These calculated values have been blurred a little, so none is exact.

Within approximate hybrid DFT (HSE06), the E_bind for E_F at midgap (> 0 is attractive) for the Li-vacancy pair (Li_{Zn}–V_{Zn}) in B4 ZnO (remark: Li_Zn probably holds its hole too weakly here) comes to about -0.11 eV.
Turning to Na on Sr's site next to Nb on Ti's site in tetragonal SrTiO3 (I4/mcm) (remark: sensitive to the host's soft mode; the perfect host can distort, which the reference lacks), the approximate hybrid DFT (HSE06) E_bind for Na_{Sr} (q = -1) + Nb_{Ti} (q = +1) ⇌ (Na_{Sr}–Nb_{Ti}) (q = 0) (> 0 is attractive) amounts to about -0.13 eV.
We consider the As-H pair (As_{Ge}–Hᵢ) in diamond-cubic Ge, for which the approximate hybrid DFT (HSE06) E_bind for E_F at midgap (> 0 is attractive) is about 0.29 eV.
For the C-vacancy pair (C_{As}–V_{As}) in B3 AlAs, we find the approximate hybrid DFT (HSE06) E_bind for E_F at the VBM (> 0 is attractive) to be 0.87 eV.
Note that the approximate PBE0 E_bind for Zr_{Al} (q = -1) + Zr_{Al} (q = 0) ⇌ (Zr_{Al}–Zr_{Al}) (q = -1) (> 0 is attractive) for the Zr-Zr pair (Zr_{Al}–Zr_{Al}) in wurtzite AlN (P6₃mc, hexagonal) is about 1.6 eV.
System: Al on Ge's site next to P on Ge's site in alpha-quartz GeO2 (P3121); functional: approximate DFT (r2SCAN); E_bind for Al_{Ge} (q = -1) + P_{Ge} (q = +1) ⇌ (Al_{Ge}–P_{Ge}) (q = 0) (> 0 is attractive): 1.4 eV.
The approximate DFT (r2SCAN) E_bind for O_{C} (q = -1) + P_{C} (q = +1) ⇌ (O_{C}–P_{C}) (q = 0) (> 0 is attractive) for the O-P pair (O_{C}–P_{C}) in diamond (C) is 3.0 eV.
Checked the approximate hybrid DFT (HSE06) E_bind for E_F at the CBM (> 0 is attractive) for the Sc-Sc pair (Sc_{Mg}–Sc_{Mg}) in rock-salt MgO and got 0.54 eV.
Approximate hybrid DFT (HSE06) puts the E_bind for Fermi level at the host's own trapped hole's level (> 0 is attractive) for the Sc-Si pair (Sc_{Hf}–Si_{Hf}) in m-HfO₂ (remark: the host may rearrange around Sc_Hf(+1)) at 0.41 eV.
As for the Mg-Ti pair (Mg_{Hf}–Ti_{Hf}) in monoclinic HfO₂ (P2₁/c, monoclinic) (remark: Mg_Hf–Ti_Hf(-4) may not be converged), the E_bind for Mg_{Hf} (q = -2) + Ti_{Hf} (q = -2) ⇌ (Mg_{Hf}–Ti_{Hf}) (q = -4) (> 0 is attractive) with approximate PBE0 comes out at about -0.53 eV.
Note on the Si-vacancy pair (Si_{La}–V_{O}) in hexagonal La₂O₃ (P3̄m1, trigonal): E_bind for Si_{La} (q = +1) + V_{O} (q = +1) ⇌ (Si_{La}–V_{O}) (q = +2) (> 0 is attractive) with approximate PBE0 is about -0.18 eV.
Here the E_bind for Al_{Zn} (q = +1) + V_{In} (q = -2) ⇌ (Al_{Zn}–V_{In}) (q = -1) (> 0 is attractive) for the Al-vacancy pair (Al_{Zn}–V_{In}) in InGaZnO₄ (P2/m, monoclinic, an ordered alloy) (remark: Al_Zn–v_In can rearrange into a lower defect) is given by approximate hybrid DFT (HSE06) as about 0.7 eV.
In the approximate DFT (r2SCAN) description of the La-N pair (La_{Zr}–N_{O}) in baddeleyite (ZrO₂), the E_bind for La_{Zr} (q = -1) + N_{O} (q = +2) ⇌ (La_{Zr}–N_{O}) (q = +1) (> 0 is attractive) is 1.1 eV.
As for Zr on Si's site next to interstitial Cu in α-quartz SiO2 (P3221), the E_bind for E_F at the VBM (> 0 is attractive) with approximate hybrid DFT (HSE06) comes out at 0.79 eV.
For the La-Y pair (La_{Zr}–Y_{Zr}) in HfZrO₄ (Pc, monoclinic, an ordered alloy), we find the approximate PBE0 E_bind for La_{Zr} (q = 0) + Y_{Zr} (q = 0) ⇌ (La_{Zr}–Y_{Zr}) (q = 0) (> 0 is attractive) to be about 0.79 eV.
In this work, the E_bind for Cl_{S} (q = 0) + Cl_{S} (q = +1) ⇌ (Cl_{S}–Cl_{S}) (q = +1) (> 0 is attractive) for Cl on S's site next to Cl on S's site in 2H-MoS2 (P63/mmc) at the approximate DFT (r2SCAN) level is 0.03 eV.
Estimated E_bind for C_{N} (q = -1) + Li_{Al} (q = -2) ⇌ (C_{N}–Li_{Al}) (q = -3) (> 0 is attractive) for the C-Li pair (C_{N}–Li_{Al}) in wurtzite AlN (P6₃mc, hexagonal) (remark: C_N–Li_Al can rearrange into a lower defect) (approximate hybrid DFT (HSE06)): about -1.5 eV.
